# Properties predicted by machine learning for possibly hypothetical materials (not first-principles results)

ML-r2SCAN+U shifted to the HSE06 gap run on triclinic CoLaB₅O₁₀ (space group P1) finished: index of refraction at 589 nm = 1.74
ML-r2SCAN shifted to the HSE06 gap run on rhombohedral GaIn₂AlMg₂O₈ (space group R3) finished: index of refraction at 589 nm = 1.88
ML-r2SCAN shifted to the HSE06 gap + SOC run on triclinic Ra₃Ge₂B₆O₁₆ (space group P1̄) finished: index of refraction at 589 nm = 1.73
ML-r2SCAN+rVV10 shifted to the HSE06 gap run on orthorhombic rubidium gadolinium silver telluride (RbGd₂Ag₃Te₅) (space group Cmcm) finished: index of refraction at 589 nm = 3.64
ML-r2SCAN+U shifted to the HSE06 gap run on Li4AlSbO6 (space group C2) finished: index of refraction at 589 nm = 1.77
ML-r2SCAN+rVV10 shifted to the HSE06 gap run on monoclinic Rb₂SiSe₃ (space group C2/m) finished: index of refraction at 589 nm = 2.08
an ML model of an independent-particle absorption spectrum (r2SCAN, shifted to HSE06's gap) run on orthorhombic yttrium niobium oxide (YNbO₃) (space group Pnma) finished: index of refraction at 589 nm = 3.28
ML-r2SCAN shifted to the HSE06 gap + SOC run on tetragonal LaSCl (space group P4/nmm) finished: index of refraction at 589 nm = 2.36
ML-r2SCAN shifted to the HSE06 gap run on trigonal RbYSe₂O₈ (space group P3̄) finished: index of refraction at 589 nm = 1.63
ML-r2SCAN+rVV10 shifted to the HSE06 gap run on orthorhombic strontium manganese tin sulfide (SrMnSnS₄) (space group Fdd2) finished: index of refraction at 589 nm = 2.38
ML-r2SCAN shifted to the HSE06 gap run on cubic Co₈GaIn₂Cr₅S₂₄ (space group F4̄3m) finished: index of refraction at 589 nm = 4.14
ML-r2SCAN+rVV10 shifted to the HSE06 gap run on monoclinic potassium lithium lead sulfide (KLiPbS₂) (space group C2/m) finished: index of refraction at 589 nm = 2.41
ML-r2SCAN+rVV10 shifted to the HSE06 gap run on RbKPdO2 (space group Imm2) finished: index of refraction at 589 nm = 2.05
ML-r2SCAN+rVV10 shifted to the HSE06 gap run on C12H10MnN6O3 (space group P-1) finished: index of refraction at 589 nm = 1.82
ML-r2SCAN+rVV10 shifted to the HSE06 gap run on orthorhombic In₃AsO₆ (space group Cmc2₁) finished: index of refraction at 589 nm = 2.18
ML-r2SCAN shifted to the HSE06 gap run on rhombohedral barium platinum lead oxide (Ba₂PtPbO₆) (space group R3̄m) finished: index of refraction at 589 nm = 2.73
ML-r2SCAN+rVV10 shifted to the HSE06 gap run on trigonal indium aluminum arsenide (In₇AlAs₈) (space group P3m1) finished: index of refraction at 589 nm = 3.75
ML-r2SCAN+rVV10 shifted to the HSE06 gap run on rhombohedral ScCsPo₂ (space group R3̄m) finished: index of refraction at 589 nm = 3.61
ML-r2SCAN+U+rVV10 shifted to the HSE06 gap run on hexagonal manganese vanadium lead bromide (MnVPb₂Br₈) (space group P6₃/mcm) finished: index of refraction at 589 nm = 2.18
ML-r2SCAN shifted to the HSE06 gap + SOC run on tetragonal francium lithium zinc sulfide (FrLiZnS₂) (space group I4̄m2) finished: index of refraction at 589 nm = 2.21
ML-r2SCAN+rVV10 shifted to the HSE06 gap run on monoclinic ZrGe₂P₅H₃N₁₀O₉ (space group Cc) finished: index of refraction at 589 nm = 1.82
ML-r2SCAN+U shifted to the HSE06 gap run on trigonal lanthanum aluminum chromium oxide (La₃Al₂CrO₉) (space group P3̄m1) finished: index of refraction at 589 nm = 2.13
ML-r2SCAN+rVV10 shifted to the HSE06 gap run on tetragonal LaSbS₄ (space group I4₁/acd) finished: index of refraction at 589 nm = 2.73
ML-r2SCAN shifted to the HSE06 gap + SOC run on monoclinic Dy₂Rb₉Br₃Cl₁₂ (space group Pm) finished: index of refraction at 589 nm = 1.64
ML-r2SCAN+U shifted to the HSE06 gap run on trigonal indium chromium vanadium fluoride (InCrVF₆) (space group P312) finished: index of refraction at 589 nm = 1.72
ML-r2SCAN+rVV10 shifted to the HSE06 gap run on Bi3GaSe6 (space group Cmc21) finished: index of refraction at 589 nm = 4.89
ML-r2SCAN shifted to the HSE06 gap run on monoclinic TiZnGa₂Te₃S (space group Cm) finished: index of refraction at 589 nm = 3.66
ML-r2SCAN shifted to the HSE06 gap run on orthorhombic beryllium zinc zirconium sulfide (Be₂ZnZrS₅) (space group Cmc2₁) finished: index of refraction at 589 nm = 2.79
ML-r2SCAN+U shifted to the HSE06 gap run on triclinic yttrium cobalt iron oxide (Y₄Co₃FeO₁₂) (space group P1̄) finished: index of refraction at 589 nm = 2.43
ML-r2SCAN shifted to the HSE06 gap run on Dy2ZrS5 (space group Pnma) finished: index of refraction at 589 nm = 3.05
ML-r2SCAN+U+rVV10 shifted to the HSE06 gap run on triclinic Fe₁₀Rb₆Fr₆I₂₁Br₁₆ (space group P1) finished: index of refraction at 589 nm = 2.00
ML-r2SCAN+rVV10 shifted to the HSE06 gap run on triclinic MoNBr₃ (space group P1̄) finished: index of refraction at 589 nm = 2.94